Estimated by a model fitted to DFT

ML-predicted HSE06 predicts that the Nb_W-Zn_W pair in tungstenite (WS2) (P63/mmc) (remark: shallow levels aren't counted) has a ε(0/-1) above the valence band maximum of 0.07 eV.

surrogate HSE06 predicts that Nb on Zr's site next to interstitial Cu in monoclinic ZrO2 (remark: shallow levels aren't counted) has a E(+4/+3) − E_VBM of 0.44 eV.

ML-estimated HSE06 gives vanadium at an interstitial site paired with a substitutional Se impurity at the O site in alpha-quartz silica (remark: shallow levels aren't counted) a transition level above valence band (0/-1) of 6.5 eV.

surrogate HSE06 gives the Mg_Zn-Sr_In complex in crystalline InGaZnO4, with Ga and Zn ordered in rows (remark: shallow levels aren't counted) a transition level above valence band (+1/0) of 0.22 eV.

ML-HSE06 gives Zn on the Zr sublattice as a nearest neighbour of one Ti atom in place of a host Hf atom in HfZrO4 (Pc) (an ordered alloy) (remark: shallow levels aren't counted) a -1/-2 level, VBM-referenced of 1.24 eV.

ML-estimated HSE06 predicts that the Ag_Mo-N_S pair in 2H-MoS2 (remark: shallow levels aren't counted) has a 0/-1 level, VBM-referenced of 0.35 eV.

ML-estimated HSE06 predicts that C on Al's site next to Sn on Al's site in α-Al2O3 (R-3c) (remark: shallow levels aren't counted) has a ε(-2/-3) referenced to the valence band edge of 6.14 eV.

ML-predicted HSE06 predicts that the Si-on-Hf substitution adjacent to I at a site normally held by O in monoclinic HfO2 (P21/c) (remark: shallow levels aren't counted) has a E(+3/+1) − E_VBM of 1.25 eV.